Output of a DFT surrogate for materials that may not exist (not simulated directly).

ML-r2SCAN run on ZrGaTeRu2 (space group P-1, no. 2) finished: bare plasma frequency ωpl = 2.5 eV
ML-r²SCAN with HSE06 band edges run on CoGa3/Si(110), with Er segregated at the interface (remark: this method failed a lab check; 4f levels left out) finished: electron Schottky barrier = 0.4 eV
ML-r2SCAN run on amorphous Ge26Se74 (remark: a learned potential made the glass) finished: zero-frequency dielectric constant = 8
ML-r2SCAN run on MgY (space group Cmcm) finished: bare plasma frequency ωpl = 3.1 eV